{"formula": "NiSi contact on c-BN(110)", "xc": "ML-r2SCAN with HSE06 band edges", "remark": "this method failed a lab check", "n-type Schottky barrier height [eV]": 2.81}
{"formula": "Li₂B₆O₉F₂", "sg": "Cc", "case": "(001) face", "xc": "ML-r²SCAN", "surface energy per unit area [J/m²]": 0.40}
{"formula": "Ca₂Mg₅MoRu₂O₁₄", "sg": "P-1", "case": "(001) face, from the bulk band edges", "xc": "ML-HSE", "E_vac − E_VBM [eV]": 4.84}
{"formula": "Ba8LaY3Nb4O24", "sg": "Imm2", "xc": "ML-r²SCAN", "formation energy [eV/atom]": -3.38}
{"formula": "Ba₂NiZnN", "sg": "P4/mmm", "xc": "ML-r²SCAN", "electron-phonon resistivity at 300 K [μΩ·cm]": 36.5}
{"formula": "LiMgBrCl₂", "sg": "Cc", "xc": "ML-r2SCAN+rVV10", "electron effective mass [m_e]": 0.39}
{"formula": "Y2Hf2O5Se2", "sg": "I4/mmm", "case": "Fe on Y's site", "xc": "ML-HSE", "remark": "further charges may be stable", "donor level (+/0) above Ev [eV]": 0.01}
{"formula": "La4SbAs3", "sg": "P-43m", "xc": "ML-r2SCAN+rVV10", "mean linear CTE at 300 K [ppm/K]": 8.9}
{"formula": "Y₂BGaS₆", "sg": "P2₁/m", "case": "(100) face, from the bulk band edges", "xc": "ML-r2SCAN+rVV10", "E_vac − E_VBM [eV]": 6.04}
{"formula": "CsTlMnBr₄", "sg": "P2₁/m", "xc": "ML-HSE", "predicted band gap [eV]": 4.46}
{"formula": "Ca₆HfSe₈", "sg": "Fm-3m", "xc": "ML-r2SCAN+rVV10", "electron effective mass [m_e]": 0.64}
{"formula": "Y(0001) on SnO2(100) (rutile structure)", "xc": "ML-r2SCAN+rVV10", "remark": "this method failed a lab check", "work of separation W_sep [J/m²]": 4.82}